Machine-learning estimates, not calculations

* Lu(0001) on Hf2Ge(211): ML-estimated r2SCAN+rVV10 work of interfacial separation 3 J m⁻²
* InSb(100) on BeO2H2(001): ML-estimated r2SCAN+rVV10 work of interfacial separation 0.4 J m⁻²